Estimates, from a fitted model

Columns: ML-estimated band gap E_g [eV]; ML-estimated formation enthalpy per atom [eV/atom]; ML-estimated modulus of rigidity [GPa]
Cs3Zr2TeSe11: 1.65, -1.04, 12.1
RbPrCdS3: 3.03, -1.65, 17.4
BaAg2SiSe4: 1.79, -0.90, 15.9
Cs2Cu2HfS4: 2.73, -1.29, 19.2
CsSnCl0.7Br2.3: 2.05, -1.42, 8.6
ZnBi2O4: 2.55, -1.36, 28.2
Sr0.97Ba0.03ZnO2: 3.92, -2.43, 50
ReBi3O8: 2.14, -1.45, 34.8
GdCu2O4: 1.14, -1.89, 59
Ba0.3Sr0.7AgSb: 0.67, -0.76, 28.4
La0.7Y0.3RhO3: 1.38, -2.46, 72
Na0.3K0.7AsSe2: 1.92, -0.65, 9.5
K9Bi13Te24: 0.53, -0.51, 15.2
K6Ta2.1Nb1.9S25: 1.98, -0.91, 11.1
Ca2Fe2Se3O2: 0.96, -1.66, 26.5
Y2CN3Cl: 3.91, -1.60, 26.6
LaMn3Cd2IrO11: 0.94, -1.95, 66
Ag2BaSiS4: 2.40, -1.06, 18.7
Tl2CdSnS4 (space group I-42m, No. 121): 1.80, -0.52, 13.6
Ca0.9Ba0.1CrO4: 2.63, -2.43, 28.1
Ru0.95Rh0.05S1.95: 1.32, -0.69, 127
Cs5AgAs2: 1.10, -0.47, 6.4
Au0.95O0.05P5: 0.87, -0.08, 27.2
Co0.05Mg0.95SiO3: 5.27, -3.15, 89
Ce3Ag0.81SnS1.75O5.25: 2.06, -2.79, 46.9
GdSi9N13: 4.65, -1.32, 110
ZrCo3Si9Sb11: 0.51, -0.17, 47.3
Na2V2CuPbO8: 1.89, -2.02, 28.7
Co0.1Cd0.9Cl2: 4.49, -1.28, 10.9
Sr2CaPb2W3O14: 3.70, -2.45, 37.4
LiAl2CuSe4: 3.08, -1.05, 24.2
CrNaO6Ti2: 2.11, -2.90, 77